Values estimated by a neural network for possibly hypothetical materials (not calculations).

When Zr2Ti3Ir [P63/mmc] is calculated with ML-r²SCAN, the smallest intraband plasma frequency is 2.20 eV.

When La2Zn2Al [Cmmm, #65] is calculated with ML-r²SCAN, the smallest intraband plasma frequency is 3.45 eV.

We ran ML-r²SCAN on Eu3Ga2 [C2/c, #15] and found that its smallest intraband plasma frequency is 1.20 eV.

When Cs3PaPu2S6 [C2/m] is calculated with ML-r²SCAN+rVV10, the smallest intraband plasma frequency is 0.25 eV.

We ran ML-r²SCAN on Ba4In3Si [Pmm2, #25] and found that its smallest intraband plasma frequency is 0.53 eV.

When La5K2Pd [I4/mcm, #140] is calculated with ML-r²SCAN, the smallest intraband plasma frequency is 1.49 eV.

We ran ML-r²SCAN on CaSc3Pt4 [P4/mmm, #123] and found that its smallest intraband plasma frequency is 6.04 eV.

When Fe2CoGa4 [C2/m, #12] is calculated with ML-r²SCAN, the smallest intraband plasma frequency is 1.83 eV.